Estimates, from a fitted model

Table. ML-estimated energy gap [eV].
Hg₀.₇₄Cd₀.₂₆Te [No. 216] | 0.15
NaNd₃TiS₇ | 1.69
Cu₂Pb₄S₇ [No. 14] | 0.72
RbVCuTe₃ | 0.23
Rb4CdAs2 | 1.15
NaSr₂Zn₂As₃ | 1.01
In₂HfO₅ | 3.81
NbAlPb₂O₆ | 3.28
La2CoRhO6 | 0.27
Cd₀.₉Hg₀.₁In₂Se₄ | 1.55
Al₁.₂Au₀.₈O₃ | 2.62
LiNdO₂ | 5.08
Li₃GdTi₃Br₁₈ | 1.97
K3Ga3Sn7Se20 | 1.96
CaNi₂Se₃ | 0.50
Al₄GaSbS₂.₂₅Se₆.₇₅ | 2.36